Formula, Space group, Method, Average volume per atom [Å³/atom]
CuZnSe2O8, #14, ML-r²SCAN+U, 12
VNaS2F2, #2, ML-r²SCAN, 17
Ba3Rh3Au, C2/m, ML-r²SCAN, 27
ZrTi2Sb, Pnma, ML-r²SCAN, 20